Predictions of a model fitted to DFT for real and hypothetical materials

compound & theory & remark & metal gate effective work function [eV] \\
\hline
InOs/amorphous ZrO$_2$ gate stack & ML-r2SCAN & a learned potential made the glass; this method failed a lab check & 3.99 \\
Sn$_3$Pb/amorphous ZrO$_2$ gate stack & ML-r2SCAN & a learned potential made the glass; this method failed a lab check & 4.25 \\
crystalline V$_3$Hf/amorphous SiO$_2$ gate stack & ML-r2SCAN & a learned potential made the glass; this method failed a lab check & 3.62 \\
crystalline Sc$_3$Ir/amorphous HfO$_2$ gate stack, interfacial oxygen 2 nm⁻² & ML-r2SCAN & a learned potential made the glass; this method failed a lab check & 3.44 \\